AlF3(0001) on top of ScNiSb(110) was studied in ML-r2SCAN+rVV10 (remark: this method failed a lab check), where its interface separation energy equals 1.34 J m-2.